ML estimates (not calculations):

[ML-DFT (r2SCAN)] Mg2TaN3 (magnesium tantalum nitride) in C2/c, No. 15, neutral missing N atom, N-rich limit: energy of formation = 4.07 eV
[ML-DFT (r2SCAN)] Li3MnO3 in P42/mnm: high-frequency dielectric constant = 3.76
[ML-DFT (r2SCAN)] intermetallic Mg3ZrSc29 in P4/mmm, No. 123: ρ(300 K) = 132 uOhm cm
[ML-r2SCAN+D3] As14Se13Si3Te70 glass (remark: a learned potential made the glass): estimated energy gap excluding band tails = 0.99 eV
[ML-r2SCAN+rVV10] film of LaAlO3 (01-12) [R-3c] on NbAu2 (11-20) [P6/mmm], coincidence cell 4 (remark: this method failed a lab check): separation work = 2.01 J m-2
[ML-r2SCAN with HSE06 band edges] ScGa2P3 (scandium gallium phosphide) in Cmc21, No. 36, H in an interstitial position (remark: further charges may be stable): (+/0) CTL above the VBM = 1.18 eV
[ML-DFT (r2SCAN)] As10Mg4Si7 in P63, No. 173: average linear thermal expansivity at T = 300 K = 6.3 10⁻⁶/K
[ML-DFT (r2SCAN)] B6Ba2MgO12 in R-3, No. 148, neutral missing O atom, O-rich limit: energy of formation = 6.05 eV